Q: What does ML-r2SCAN+U give for LiY2MoS6 (P21/c)?
A: The Young's modulus is 84 GPa.

Q: What does ML-r2SCAN+rVV10 give for BaRhSi (P4/nmm)?
A: The plasma frequency along the direction where it is highest is 3.0 eV.

Q: What does ML-r2SCAN+rVV10 shifted to the HSE06 gap give for TlBeBr2 (I-4)?
A: The predicted blueshift of the absorption onset from the bandgap is 0.23 eV.

Task: estimate the ML-r2SCAN+U result for MoS3O9 (Cc).
Answer: longitudinal wave velocity 3.9 km/s